# Machine-learning estimates for possibly hypothetical materials (not calculations)

When the Hf3Zr2Sn4(110) surface (space group P41212) is calculated with ML-r²SCAN, the γ_surf is 1.48 J m⁻². We ran ML-r²SCAN on the (10-10) surface of HfNb3Al2C2 (space group P63/mmc) and found that its γ_surf is 2.14 J m⁻².